Neural-network predictions for known or invented materials (not simulated directly).

[ML-GGA-PBEsol] Al4Co [I4/mmm]: energy advantage of parallel spin alignment over the best alternative arrangement = 0 meV per magnetic atom
[ML-r²SCAN] Ca2BiBa4 [R-3m]: average interband ε₂ between 800 and 2500 nm = 20
[ML-r²SCAN] AlGaCuRu [F-43m]: interband ε_2 at 0.5 eV = 39
[ML-r²SCAN] Mo8HgBa23O48 [P-1]: phonon contribution to the Helmholtz free energy (T = 100 K) = 47 meV atom⁻¹
[ML-r²SCAN+U] Sc3SbO6 [R-3]: phonon contribution to the Helmholtz free energy (T = 1000 K) = -218 meV atom⁻¹
[ML-r²SCAN+rVV10] I4/mmm VNi3(101) on Fd-3m C(100): interface dipole barrier = -1.6 eV
[ML-r²SCAN with HSE06 band edges] Cu3PSe4 [Pmn21], F on Se's site, in the growth that favours it most (remark: further charges may be stable): defect formation energy at the valence band maximum (q = -1) = 1.9 eV
[ML-r²SCAN] Mn4TaHf [F-43m]: transport spin polarization P_t = 8 %